A fitted model's guesses for known or invented materials.

Calculations on Ru₇Ge₂P (space group I4/mmm) with ML-r2SCAN yield an interband imaginary permittivity ε″ at 0.75 eV of 66.
With ML-r2SCAN, we obtain for HfScCSb (space group P2₁/c) an interband imaginary permittivity ε″ at 0.75 eV of 27.
Calculations on InFe4CoNi7Pd15 (space group C2/m) with ML-r2SCAN yield an interband imaginary permittivity ε″ at 0.75 eV of 46.
Calculations on Sn3Hg (space group P21/m) with ML-r2SCAN yield an interband imaginary permittivity ε″ at 0.75 eV of 76.